Estimates, from a fitted model

Columns: ML-estimated band gap energy [eV]; ML-estimated volume per atom V₀ [Å³/atom]; ML-estimated bulk modulus [GPa]; ML-estimated thermal conductivity [W/(cm K)]
LaNi<sub>0.69</sub>Ti<sub>0.31</sub>O<sub>3</sub> 2.57 12.00 158 0.0239
Cs<sub>3</sub>Bi<sub>1.5</sub>Sb<sub>0.5</sub>Br<sub>9</sub> 2.47 38.4 13.2 0.00235
Ba<sub>0.85</sub>Sr<sub>0.15</sub>NaSbSe<sub>3</sub> 1.78 29.7 25.8 0.0056
TlMoAsO<sub>6</sub> 3.09 15.07 49.8 0.0163
BiS<sub>0.98</sub>Se<sub>0.02</sub>Cl 1.86 25.5 30.5 0.0093
CsCrZrS<sub>3</sub> 0.77 24.3 37.1 0.0095
SrLa<sub>2</sub>Si<sub>3</sub>O<sub>10</sub> 6.81 13.50 106 0.0187
Zn<sub>0.9</sub>Cd<sub>0.1</sub>Se 2.52 23.3 63 0.052
Ca3MnO4 3.96 13.19 122 0.064
CuAu<sub>0.99</sub>Ag<sub>0.01</sub>Se<sub>4</sub> 0.54 21.7 42.4 0.0166
CuAl<sub>0.39</sub>Ga<sub>0.61</sub>Te<sub>2</sub> 1.51 27.0 52 0.0405
Li<sub>4</sub>SnO<sub>3</sub> 3.47 11.58 51 0.0430
LiBrO<sub>3</sub> 5.66 13.27 30.4 0.0143
GeTe<sub>0.57</sub>O<sub>0.43</sub> 0.88 23.7 28.0 0.0139
HgGeRh<sub>2</sub>S<sub>6</sub> 1.46 19.03 71 0.0215
Na5S4Sb 2.56 23.6 23.1 0.0113